Surrogate-model predictions

{"formula": "bixbyite In2O3", "case": "Nb_In + V_In complex [-1]", "xc": "surrogate r2SCAN", "migration barrier [eV]": 3.1}
{"formula": "LiTaO3", "case": "H atom at an interstitial site with charge -1, rhombohedral", "xc": "ML-estimated r2SCAN", "migration enthalpy [eV]": 0.76}
{"formula": "HfSiO4", "sg": "I41/amd", "case": "Pd_i carrying total charge +1, zircon-type", "xc": "estimated r2SCAN", "migration energy [eV]": 0.5}
{"formula": "CaF2", "sg": "Fm-3m", "case": "Sn_i in charge state 0, fluorite-type", "xc": "ML-estimated HSE06", "kinetic barrier to long-range diffusion [eV]": 0.83}
{"formula": "Y2O3", "sg": "Ia-3", "case": "Co(i)^+2, bixbyite", "xc": "surrogate HSE06", "migration energy [eV]": 1.1}
{"formula": "zinc-blende ZnSe", "case": "mobile interstitial W [+1]", "xc": "ML-estimated r2SCAN", "rate-limiting migration barrier [eV]": 1.04}
{"formula": "GeO2", "sg": "P3121", "case": "Co migration by the interstitial mechanism, α-quartz, charge +1", "xc": "surrogate HSE06", "migration barrier [eV]": 0.27}
{"formula": "ZrSiO4", "sg": "I41/amd", "case": "Br on O moving with a neighbouring V_O [+1], zircon-type", "xc": "estimated r2SCAN", "rate-limiting migration barrier [eV]": 3.94}